Formula & Symmetry & Theory & Result \\
\hline
LiAgGa2S4 & Pc & ML-r2SCAN & estimated energy band gap 2.58 eV \\
RbNaCeS3 & P21/m & ML-r²SCAN, averaged at 300 K, over all directions & avg. mh* 4.6 m_e \\